Estimates for ideal, clean interfaces

crystal  functional  remark  interfacial work of separation [J m⁻²]
Cs₂TeCl₆(110) deposited on RbErO₂(101̄4)  ML-predicted r2SCAN+rVV10  -  0.4
SiO₂(001) (P4₁2₁2) deposited on MgTe₂(100)  ML-predicted r2SCAN+rVV10  -  1.7
NbTe₄(111) deposited on YCo₅(112̄1)  ML-predicted r2SCAN+rVV10  -  2.3
Mo₂B(001) deposited on SrNbO₃(100)  ML-predicted r2SCAN+rVV10  -  2.7
HfGeTe₄(010) deposited on Li₃N(101̄0)  ML-predicted r2SCAN+rVV10  -  0.4
Ta₃B₂(100) deposited on SrZnF₄(101)  ML-predicted r2SCAN+rVV10  this method failed a lab check: work of separation  2.2
Nb₂Se(100) deposited on ZnV₂O₆(001)  ML-predicted r2SCAN+rVV10  this method failed a lab check: work of separation  1.6
Li(111) deposited on ScAlN₂(100) [wurtzite (11-20)]  ML-predicted r2SCAN+rVV10  this method failed a lab check: work of separation  1.6
NiB(010) deposited on LiPd(101̄0)  ML-predicted r2SCAN+rVV10  -  3
MnGa(001) deposited on LaS(100)  ML-predicted r2SCAN+rVV10  -  1.6
R-3m PtCoO2(0001) on P-3m1 BaMg2Sb2(0001)  ML-predicted r2SCAN+rVV10  this method failed a lab check: work of separation  3.3
Cu₃Al(100) deposited on AuSn(0001)  ML-predicted r2SCAN+rVV10  -  2.4
P4/mmm FePd(101) on I-42d AgAlSe2(101)  ML-predicted r2SCAN+rVV10  this method failed a lab check: work of separation  1.4
Ce(111) on a TiSi(210) substrate  ML-predicted r2SCAN+rVV10  this method has passed no lab check, and failed one on pairs that react  2.5
TaN(101̄0) (P6̄m2) deposited on In(101)  ML-predicted r2SCAN+rVV10  -  1
P4/mmm MnIr(112) on R-3m B6P(10-11)  ML-predicted r2SCAN+rVV10  this method failed a lab check: work of separation  3.7
Rh(001) on an Al-terminated Ta₂AlC(0001) substrate  ML-predicted r2SCAN+rVV10  this method has passed no lab check, and failed one on pairs that react  5.7
Fm-3m Cu(110) on Pnma P2O5(100)  ML-predicted r2SCAN+rVV10  this method failed a lab check: work of separation  0.4
SrF₂(110) deposited on CsPbCl₃(110)  ML-predicted r2SCAN+rVV10  -  0.4
Tm(0001) deposited on SnSe(111) (Cmcm)  ML-predicted r2SCAN+rVV10  this method failed a lab check: work of separation  2.6
Mg(0001) deposited on RuSi(100)  ML-predicted r2SCAN+rVV10  this method failed a lab check: work of separation  2.5
Ta(110) on MoO3(100) (molybdite structure)  ML-predicted r2SCAN+rVV10  this method failed a lab check: a work of adhesion's change between two substrates  3.4
RbN₃(001) deposited on AgI(100)  ML-predicted r2SCAN+rVV10  -  0.6
Fm-3m BaF2(110) on Pna21 ZnCl2(100)  ML-predicted r2SCAN+rVV10  -  0.6
Au(111) on PbO(001) (litharge structure)  ML-predicted r2SCAN+rVV10  this method failed a lab check: a work of adhesion's change between two substrates  0.7
AuI(001) deposited on RuSi(100)  ML-predicted r2SCAN+rVV10  -  0.8
SrSn(010) deposited on ScF₃(110)  ML-predicted r2SCAN+rVV10  this method failed a lab check: work of separation  0.6
YIr₂(100) deposited on Ti(0001)  ML-predicted r2SCAN+rVV10  -  5.1
Er(101̄0) deposited on CaGeN₂(001)  ML-predicted r2SCAN+rVV10  this method failed a lab check: work of separation  3.2
Na(100) deposited on ThN(100)  ML-predicted r2SCAN+rVV10  -  0.5
Sr₄P₂O(001) deposited on t-HfO₂(001)  ML-predicted r2SCAN+rVV10  -  0.9
Ti(0001) deposited on YH₂(111)  ML-predicted r2SCAN+rVV10  -  2.4